Estimates from a network trained on simulations for real and hypothetical materials (not calculations):

We ran ML-r²SCAN on Os₂RhBa₄O₁₀ (space group Cmc2₁, #36) and found that its hole effective mass is 7.0 m₀.

When the interchange of one Lu atom and one Ni atom in MnLuRhNi (space group F4̄3m, #216) (charge: 0) is calculated with ML-r²SCAN, the total energy change on exchanging the positions of two nearby atoms is 1.80 eV.

When the (010) surface of CTl4O (space group C2/c) is calculated with ML-r2SCAN+rVV10, the surface energy per unit area is 0.29 J/m².

We ran ML-r2SCAN+rVV10 on ThBaRb₂S₄ (space group P2/m, #10) and found that its electron effective mass m* is 0.77 m₀.

When a dilute Fe impurity in Rh is calculated with ML-r²SCAN, the impurity solution energy relative to its pure element is -0.39 eV.

We ran ML-r2SCAN with HSE06's shift on amorphous Zr74Ti14Al12 oxide (remark: a learned potential made the glass; this method failed a lab check) and found that its estimated Tauc band gap is 4.49 eV.

When a UAl₆O₁₂(0001) slab (space group R3̄, #148) is calculated with ML-r²SCAN, the surface energy per unit area is 1.19 J/m².

We ran an ML model of the study of adsorption in HSE06+D4 (starting from r2SCAN's structures) on a Ca₆Zr₇TcB₁₄O₄₂(112̄6) slab (space group R3̄, #148) and found that its ΔE_ads(H₂O) at the HSE06-D4 level is -1.27 eV.